Hf<sub>3</sub>Ti<sub>15</sub>Ag<sub>3</sub>B<sub>4</sub>Mo<sub>3</sub> (No. 38) by ML-DFT (r2SCAN) -> shear modulus of elasticity 68 GPa
HfTiSn (No. 189) by ML-r2SCAN+rVV10 -> shear modulus of elasticity 58 GPa
Ti3VZn12 (P4/mmm) by ML-DFT (r2SCAN) -> shear modulus of elasticity 61 GPa
K<sub>2</sub>PbHF<sub>7</sub> (No. 11) by ML-r2SCAN+U+rVV10 -> shear modulus of elasticity 12.6 GPa
InCrWO<sub>6</sub> (No. 163) by ML-DFT (r2SCAN) -> shear modulus of elasticity 87 GPa
BaMn<sub>2</sub>O<sub>5</sub> (No. 5) by ML-DFT (PBEsol) -> shear modulus of elasticity 47.4 GPa
Sc<sub>3</sub>SnTe<sub>2</sub> (No. 2) by ML-DFT (r2SCAN) -> shear modulus of elasticity 36.9 GPa
U<sub>2</sub>Nb<sub>2</sub>AsN (No. 162) by ML-DFT (PBEsol) -> shear modulus of elasticity 71 GPa
ZrPtBi (No. 139) by ML-DFT (r2SCAN) -> shear modulus of elasticity 24.9 GPa
LiCdCuNiO<sub>4</sub> (No. 160) by ML-r2SCAN+U -> shear modulus of elasticity 42.6 GPa
MgPdZn (No. 74) by ML-DFT (r2SCAN) -> shear modulus of elasticity 50 GPa
Sc(SeS<sub>3</sub>)Cl (No. 62) by ML-DFT (r2SCAN) -> shear modulus of elasticity 12.4 GPa
Sc<sub>3</sub>Mn<sub>9</sub>As<sub>10</sub>Se<sub>2</sub> (No. 139) by ML-DFT (r2SCAN) -> shear modulus of elasticity 39.8 GPa
Ti<sub>3</sub>V<sub>4</sub>Mo<sub>2</sub> (No. 12) by ML-DFT (r2SCAN) -> shear modulus of elasticity 52 GPa
TbB3O6 (C2/c) by ML-DFT (r2SCAN) -> shear modulus of elasticity 65 GPa
ordered Mg<sub>2</sub>In<sub>2.5</sub>Al<sub>0.5</sub> (No. 8) by ML-DFT (r2SCAN) -> shear modulus of elasticity 13.5 GPa